monoclinic V2ZrCa6Cs2O (#8) by ML-r2SCAN+U -> volume per atom 36.7 Å3/atom
tetragonal Bi3Pd12Fe (#123) by ML-r²SCAN -> volume-normalized absorption cross section of a small nanosphere in water (700–1350 nm) 3.16 μm²/μm³
ScHf4O8 (R-3m) by ML-r²SCAN -> theoretical density 8.97 g cm⁻³
cubic Ta2Ni2O7 (#227) by ML-r²SCAN -> cohesive energy Ec including the spin-orbit interaction 6.30 eV atom⁻¹